Estimates, from a fitted model

SnHgAg2S4 is characterized by an ML-estimated bandgap of 1.5 electronvolts. La1.8Y0.2TeO2 is characterized by an ML-estimated bandgap of 2.7 electronvolts. Bi0.57Sb1.43Se2.73S0.27 is characterized by an ML-estimated bandgap of 0.9 electronvolts. InAg3Te3 is characterized by an ML-estimated direct gap of 0.96 electronvolts.